Estimates, from a fitted model

Columns: ML-estimated ionization energy [eV]; ML-estimated band gap [electron volts]; ML-estimated Debye temperature [K]
Rb2TiO3 4.44, 4.28, 282
Sr3InAs3 3.75, 1.00, 239
Te0.77Se0.23 5.38, 0.62, 152
Xe0.8In0.2 7.33, 5.25, 74.7
Cu1.97Li0.03SnS3 (Cc) 5.55, 1.04, 283
Ag2BaO2 4.46, 2.85, 202
Zn1.84Sn0.16N2 5.53, 1.70, 475
AlCl2 7.60, 5.10, 176